Surrogate-model predictions

Task: estimate the surrogate hybrid DFT (HSE06) result for an In(Ga)-Y(Ga) pair in gallium(III) nitride.
Answer: binding energy Eb (In(Ga)⁰ + Y(Ga)⁰ → (In(Ga)-Y(Ga))⁰, positive if bound) -0.05 eV

Q: What does surrogate hybrid DFT (HSE06) give for a Ca(Ga)-Cl(i) pair in gallium(III) phosphide?
A: The binding energy Eb (Ca(Ga)⁻ + Cl(i)⁻ → (Ca(Ga)-Cl(i))²⁻, positive if bound) is 0.09 eV.

Q: What does surrogate hybrid DFT (HSE06) give for a Cd(In)-Zn(In) pair in bixbyite indium sesquioxide?
A: The binding energy Eb (Cd(In)⁰ + Zn(In)⁰ → (Cd(In)-Zn(In))⁰, positive if bound) is 0.97 eV.

Task: estimate the ML-hybrid DFT (HSE06) result for a F(Si)-O(C) pair in 4H-silicon carbide.
Answer: binding energy Eb (F(Si)⁰ + O(C)²⁺ → (F(Si)-O(C))²⁺, positive if bound) 2.57 eV

Task: estimate the ML-estimated hybrid DFT (HSE06) result for a Hf(Ga)-Ni(Ga) pair in beta-gallia (C2/m).
Answer: binding energy Eb (neutral defects, positive if bound) 3.1 eV

Task: estimate the ML-hybrid DFT (HSE06) result for Zn on Sn's site next to interstitial K in rutile SnO2 (P42/mnm).
Answer: binding energy Eb (Zn(Sn)⁻ + K(i)⁺ → (Zn(Sn)-K(i))⁰, positive if bound) 1.02 eV

Q: What does ML-estimated hybrid DFT (HSE06) give for Sn on a lattice site neighboring vanadium on a lattice site in diamond (carbon)?
A: The binding energy Eb (n-type limit, EF = Ec, positive if bound) is 0.11 eV.

Task: estimate the estimated hybrid DFT (HSE06) result for a Ca(Si)-F(O) pair in α-quartz silicon dioxide.
Answer: binding energy Eb (Ca(Si)⁻ + F(O)⁺ → (Ca(Si)-F(O))⁰, positive if bound) 3.25 eV

Task: estimate the ML-hybrid DFT (HSE06) result for a Fe(Ga)-Li(i) pair in gallium(III) arsenide.
Answer: binding energy Eb (neutral defects, positive if bound) 1.34 eV

Q: What does ML-hybrid DFT (HSE06) give for a Cl(i)-F(i) pair in magnesia?
A: The binding energy Eb (p-type limit, EF = Ev, positive if bound) is 0.52 eV.

Task: estimate the estimated hybrid DFT (HSE06) result for a Ge(Si)-Ti(Si) pair in silicon.
Answer: binding energy Eb (neutral defects, positive if bound) 0.08 eV

Q: What does ML-estimated hybrid DFT (HSE06) give for Sn on Al's site next to Ti on Al's site in wurtzite AlN (P63mc)?
A: The binding energy Eb (Sn(Al)⁻ + Ti(Al)⁻ → (Sn(Al)-Ti(Al))²⁻, positive if bound) is 0.23 eV.

Q: What does estimated hybrid DFT (HSE06) give for a Sr(Zn)-Se(i) pair in zinc(II) selenide?
A: The binding energy Eb (Sr(Zn)⁰ + Se(i)⁺ → (Sr(Zn)-Se(i))⁺, positive if bound) is 0.26 eV.

Task: estimate the ML-estimated hybrid DFT (HSE06) result for a Nb(Hf)-F(i) pair in m-hafnium dioxide.
Answer: binding energy Eb (Nb(Hf)⁰ + F(i)⁻ → (Nb(Hf)-F(i))⁻, positive if bound) 0.14 eV

Q: What does estimated hybrid DFT (HSE06) give for Nb on Si's site next to O on N's site in Si2N2O (Cmc21)?
A: The binding energy Eb (EF = Ev + Eg/2, positive if bound) is 1.19 eV.

Task: estimate the ML-hybrid DFT (HSE06) result for a Ca(Al)-Mn(i) pair in α-aluminium oxide (R-3c).
Answer: binding energy Eb (Ca(Al)⁰ + Mn(i)³⁺ → (Ca(Al)-Mn(i))³⁺, positive if bound) 1.73 eV

Q: What does ML-estimated hybrid DFT (HSE06) give for a W(Ge)-Y(Ge) pair in alpha-quartz germanium oxide (P3121)?
A: The binding energy Eb (W(Ge)²⁺ + Y(Ge)⁰ → (W(Ge)-Y(Ge))²⁺, positive if bound) is 0.84 eV.

Task: estimate the surrogate hybrid DFT (HSE06) result for a Vac(Ge)-Na(i) pair in germanium.
Answer: binding energy Eb (Vac(Ge)²⁻ + Na(i)⁺ → (Vac(Ge)-Na(i))⁻, positive if bound) 0.97 eV

Task: estimate the ML-predicted hybrid DFT (HSE06) result for interstitial F next to interstitial vanadium (V, which isn't a vacancy) in InGaZnO4 (P2/m) (an ordered alloy).
Answer: binding energy Eb (F(i)⁻ + vanadium(i)⁺ → (F(i)-vanadium(i))⁰, positive if bound) 0.87 eV

Q: What does ML-hybrid DFT (HSE06) give for a C(Zn)-In(Zn) pair in zinc(II) oxide?
A: The binding energy Eb (neutral defects, positive if bound) is 0.49 eV.

Task: estimate the ML-estimated hybrid DFT (HSE06) result for a Sb(Ti)-N(i) pair in rutile titania.
Answer: binding energy Eb (Sb(Ti)⁺ + N(i)⁴⁺ → (Sb(Ti)-N(i))⁵⁺, positive if bound) -0.21 eV

Task: estimate the ML-predicted hybrid DFT (HSE06) result for P on N's site next to S on N's site in h-BN (P63/mmc).
Answer: binding energy Eb (neutral defects, positive if bound) 0.17 eV

Task: estimate the ML-estimated hybrid DFT (HSE06) result for Sb on Zr's site next to W on Zr's site in monoclinic ZrO2 (P21/c).
Answer: binding energy Eb (Sb(Zr)⁻ + W(Zr)⁺ → (Sb(Zr)-W(Zr))⁰, positive if bound) 0.39 eV

Task: estimate the ML-predicted hybrid DFT (HSE06) result for a Sr(Mo)-C(i) pair in 2H-molybdenum(IV) sulfide (P63/mmc).
Answer: binding energy Eb (Sr(Mo)⁻ + C(i)⁺ → (Sr(Mo)-C(i))⁰, positive if bound) 2.08 eV